Learned estimates of DFT results:

When Zn migration by the interstitial mechanism in ZnS (space group Fm-3m) (charge: 2, path: the easiest) is calculated with ML-HSE06 on a learned potential's paths, the migration barrier is 0.45 eV. We ran ML-r2SCAN+rVV10 on a learned potential's paths on Sr vacancy diffusion in Ba2 O6 Sr1 Te1 (space group No. 12) (ion charge: 2, path: the easiest) and found that its migration barrier is 1.57 eV. When Sn vacancy diffusion in Na2 S4 Sn1 Zn1 (space group No. 7) (ion charge: 1, path: the easiest) is calculated with ML-HSE06 on a learned potential's paths, the migration barrier is 1.02 eV. We ran ML-r2SCAN on a learned potential's paths on Lu migration by the vacancy mechanism in LuNbO4 (space group P2/c) (charge: 3, path: the easiest) and found that its migration barrier is 2.68 eV. We ran ML-r2SCAN+rVV10 on a learned potential's paths on Se interstitial migration in Al4 Ga6 S10 Se15 (space group No. 167) (path: the easiest) and found that its migration barrier is 0.69 eV. We ran ML-HSE06 on a learned potential's paths on Ba vacancy diffusion in Ba2 Hf1 O4 (space group No. 55) (ion charge: 2, path: the easiest) and found that its migration barrier is 0.49 eV. We ran ML-HSE06 on a learned potential's paths on Sc migration by the interstitial mechanism in Sc5Nb2O12 (space group C2/m) (charge: 3, path: the easiest) and found that its migration barrier is 2.13 eV. When Pb interstitial migration in Gd2 O4 Pb1 (space group No. 62) (ion charge: 2, path: the easiest) is calculated with ML-r2SCAN on a learned potential's paths, the migration barrier is 0.28 eV. When Zn migration by the interstitial mechanism in ZnGeP2 (space group I-42d) (charge: 2, path: the easiest) is calculated with ML-r2SCAN on a learned potential's paths, the migration barrier is 0.39 eV. When Zn vacancy diffusion in Hg1 S2 Zn1 (space group No. 76) (ion charge: 2, path: the easiest) is calculated with ML-HSE06 on a learned potential's paths, the migration barrier is 1.15 eV. When Y vacancy diffusion in Co2 Nb1 Sb2 Y1 (space group No. 115) (ion charge: 1, path: the easiest) is calculated with ML-r2SCAN+rVV10 on a learned potential's paths, the migration barrier is 2.45 eV. When S vacancy diffusion in C4H11NO2S (space group No. 31) (ion charge: 3, path: the easiest) is calculated with ML-r2SCAN on a learned potential's paths, the migration barrier is 1.60 eV. When Si interstitial migration in Cu1 P3 Si2 (space group No. 36) (ion charge: 3, path: the easiest) is calculated with ML-HSE06 on a learned potential's paths, the migration barrier is 0.66 eV. We ran ML-r2SCAN on a learned potential's paths on Cu vacancy diffusion in Ca2 Cu1 O2 Se2 Zn1 (space group No. 156) (path: the easiest) and found that its migration barrier is 0.75 eV. When C vacancy diffusion in C4 Ga1 Nb8 (space group No. 12) (path: the easiest) is calculated with ML-r2SCAN on a learned potential's paths, the migration barrier is 2.92 eV. When Zr migration by the vacancy mechanism in Ca2HfZrN4 (space group P2/m) (charge: 2, path: the easiest) is calculated with ML-HSE06 on a learned potential's paths, the migration barrier is 3.09 eV.